{"compound": "BeAl2O4(101) (Pnma) contacted by Pt(111) (Fm-3m)", "method": "ML-r²SCAN+rVV10 with HSE06 band edges", "remark": "this method failed a lab check", "φ_Bn [eV]": 4.92}
{"compound": "a-SnO2/InP", "method": "ML-r²SCAN with hybrid band edges", "remark": "a learned potential made the glass; this method failed a lab check", "conduction-edge offset (barrier for electrons) [eV]": -0.70}